# Machine-learning estimates for possibly hypothetical materials

1. SiAlON glass (35.2 at.% Si, 4.8 at.% Al, 24.6 at.% O and 35.4 at.% N): ML-r²SCAN with HSE06's shift (remark: a learned potential made the glass; this method failed a lab check) predicted Tauc-plot optical bandgap 5.05 eV
2. niobium titanium tantalum oxide glass (Nb0.47Ti0.44Ta0.09O2.28): ML-r²SCAN with HSE06's shift (remark: a learned potential made the glass; this method failed a lab check) predicted Tauc-plot optical bandgap 4.10 eV
3. SiCaAlON glass (24.2 at.% Si, 15.7 at.% Ca, 4.9 at.% Al, 22.6 at.% O and 32.6 at.% N): ML-r²SCAN with HSE06's shift (remark: a learned potential made the glass; this method failed a lab check) predicted Tauc-plot optical bandgap 4.66 eV
4. Se-Te-Ge glass (27 at.% Te and 15 at.% Ge, balance Se): ML-r²SCAN with HSE06's shift (remark: a learned potential made the glass; this method failed a lab check) predicted Tauc-plot optical bandgap 1.14 eV
5. AlScBiON glass (35.2 at.% Al, 5.8 at.% Sc, 3.6 at.% Bi, 32.7 at.% O and 22.7 at.% N): ML-r²SCAN with HSE06's shift (remark: a learned potential made the glass; this method failed a lab check) predicted Tauc-plot optical bandgap 3.84 eV
6. Te-Sb-Y glass (13 at.% Sb and 5 at.% Y, balance Te): ML-r²SCAN with HSE06's shift (remark: a learned potential made the glass; this method failed a lab check) predicted Tauc-plot optical bandgap 0.56 eV
7. amorphous Bi42Se31S27: ML-r²SCAN with HSE06's shift (remark: a learned potential made the glass; this method failed a lab check) predicted Tauc-plot optical bandgap 1.45 eV
8. glassy Hf<sub>0.84</sub>Mg<sub>0.08</sub>B<sub>0.08</sub>O<sub>1.462</sub>N<sub>0.279</sub>: ML-r²SCAN with HSE06's shift (remark: a learned potential made the glass; this method failed a lab check) predicted Tauc-plot optical bandgap 4.20 eV